ML-r2SCAN+rVV10 predicts that 1L SnO in contact with Al(111) has a unrelaxed work of separation of 0.46 J/m².

ML-DFT-r2SCAN gives Sr4Mg3Sn4PW8 (Pm) a bulk modulus of 77 GPa.

ML-DFT-r2SCAN predicts that Li3Zn3As2P (Cmme) has a mean lattice thermal conductivity with one isotope of each element at 300 K by the Boltzmann equation in r2SCAN of 2.22 W/(m K).

ML-DFT-r2SCAN predicts that ordered La3Mg0.5Zn1.5 (P-6m2) has a bulk modulus of 36.2 GPa.

ML-DFT-r2SCAN predicts that AgMgZrNbO6 (F-43m) has a formation energy of -2.64 eV per atom.

an ML model of a dielectric-dependent hybrid + SOC predicts that the interface of Na0.5K0.5SbO3 with KNb0.5Ta0.5O3, coherently strained to (001)-oriented PbSnO3 (remark: this method failed a lab check) has an electron barrier from the first layer into the second of 1.64 eV.

ML-DFT-r2SCAN predicts that the (100) surface of ZnLi2GeO4 (I-42d) has an ionization potential of 6.81 eV.

ML-r2SCAN+rVV10 with HSE06 band edges gives tetragonal TaRu(101)/tetragonal LuVO4(100) (remark: this method failed a lab check) an electron barrier of 0.42 eV.

ML-DFT-HSE06 predicts that F on S's site in IrPS (P213) (remark: further charges may be stable) has a transition level above valence band (+1/0) of 1.98 eV.

ML-r2SCAN+rVV10 predicts that Sn(100) on TiC(001) (rock salt structure) (remark: this method failed a lab check) has a work of separation of 1.33 J/m².

ML-DFT-PBEsol gives the (0001) facet of Ti3Tc2Zn (P-3m1) a work function of 4.15 eV.

ML-r2SCAN with HSE06 band edges gives Nb2AlC on CdSe(000-1) (remark: this method failed a lab check) an electron barrier of 0.04 eV.

ML-HSE06 + SOC predicts that the interface of GaSb with Al0.5In0.5P, coherently strained to (110)-oriented InAs0.6875P0.3125 (remark: this method failed a lab check) has an electron barrier from the first layer into the second of -0.33 eV.

ML-r2SCAN+rVV10 predicts that melt-quenched amorphous Ga43Te48Se9 (remark: a learned potential made the glass) has a density of 5.28 g/cm³.

ML-r2SCAN+rVV10 with HSE06 band edges gives monolayer PtS2 on Ru(10-10) (remark: this method failed a lab check) an electron barrier of 1.60 eV.

ML-DD-RSH-CAM gives a nitrogen-on-carbon antisite in AlSi4C4N (P3m1) (remark: further charges may be stable) a transition level above valence band (+1/0) of 2.92 eV.